Task: estimate the ML-DFT (r2SCAN) result for Al15La10PtSb2Sc6 (P-6m2, hexagonal).
Answer: electron-phonon resistivity at 300 K 147 uOhm cm